| Formula | Symmetry | Functional | Real part ε<sub>1</sub> of the complex permittivity for 633 nm light |
|---|---|---|---|
| rhombohedral PtSn<sub>6</sub>CoY<sub>4</sub> | #160 | ML-DFT (r2SCAN) | 3.1 |
| orthorhombic AlNi<sub>2</sub>Lu<sub>2</sub> | #71 | ML-DFT (r2SCAN) | -2.9 |
| orthorhombic Ni<sub>2</sub>Mg<sub>3</sub>Si<sub>3</sub> | #63 | ML-DFT (r2SCAN) | -2.6 |
| trigonal Al<sub>13</sub>Ca<sub>7</sub> | #164 | ML-DFT (r2SCAN) | -2.2 |